Estimated by a model fitted to DFT

ML-r2SCAN+rVV10 run on cubic SrHg (110) deposited on orthorhombic Rb2PtS2 (011) (remark: this method failed a lab check: work of separation) finished: work of separation = 0.48 J/m²
ML-r2SCAN+rVV10 run on orthorhombic PtGeSe (010) deposited on cubic CaSe (100) finished: work of separation = 0.62 J/m²
ML-r2SCAN+rVV10 run on tetragonal CuAu (001) deposited on tetragonal WSi2 (101) finished: work of separation = 3.54 J/m²
ML-r2SCAN+rVV10 run on P63/mmc AuSn(0001) on Cmcm TlI(001) (remark: this method failed a lab check: work of separation) finished: work of separation = 0.71 J/m²
ML-r2SCAN+rVV10 run on tetragonal MnIr (112) deposited on tetragonal SnO2 (100) (remark: this method failed a lab check: work of separation) finished: work of separation = 2.03 J/m²
ML-r2SCAN+rVV10 run on Mo2C (110) covered by CuAu (101) (remark: this method has passed no lab check, and failed one on pairs that react) finished: work of separation = 3.22 J/m²
ML-r2SCAN+rVV10 run on tetragonal Hf3Si2 (100) deposited on tetragonal ZrH2 (101) finished: work of separation = 2.5 J/m²
ML-r2SCAN+rVV10 run on monoclinic BiSe2 (100) deposited on orthorhombic SrZrO3 (010) finished: work of separation = 0.78 J/m²